Output of a DFT surrogate for materials that may not exist:

Crystal  Symmetry  System  Functional  Remark  Result
ordered Ge0.8Sn0.2  P4_12_12, No. 92  -  ML-r2SCAN meta-GGA  -  modulus of rigidity 40.2 GPa
ZnSn  P6/mmm, No. 191  -  ML-r2SCAN meta-GGA  -  average linear thermal expansion coefficient at room temperature 21.0 ppm/K
bilayer CrSeS3  -  -  ML-r2SCAN+rVV10  this method failed a lab check  work of separation 0.301 J/m²
CuCdFeTe3  Cm, No. 8  oxygen substituting for tellurium, in the growth that favours it most  ML-r2SCAN+rVV10 with HSE06 band edges  further charges may be stable  formation energy for EF in the middle of the band gap 1.68 eV
Nb4Co2Si7As3  P-1, No. 2  (112)-oriented surface  ML-RPBE  -  RPBE adsorption energy of N -0.49 eV
amorphous Si42Ca32Al26 oxide  -  -  ML-r2SCAN+rVV10  a learned potential made the glass  density 2.74 g/cc
Y4SiSb2Se  P2/m, No. 10  -  ML-r2SCAN+rVV10  -  B0 70 GPa
ordered Mg0.5Zn0.5Rh3  C2/m, No. 12  (20-1)-oriented surface  ML-DFT (PBEsol)  -  work function Φ 4.57 eV
K2AgTaTe4  Fddd, No. 70  -  ML-r2SCAN meta-GGA  -  optical dielectric constant calculated with r2SCAN 5.72
Ca4MnO6  R-3c  -  ML-r2SCAN meta-GGA  without LO-TO splitting  highest optical phonon frequency at Γ 624 cm^-1
largely disordered Sr3Nb on an a-Al2O3 substrate  -  -  ML-r2SCAN meta-GGA  a learned potential made the glass; this method failed a lab check  effective workfunction Φ_eff 3.16 eV
PtP2O7  P-1, No. 2  -  ML-r2SCAN meta-GGA  -  B0 72 GPa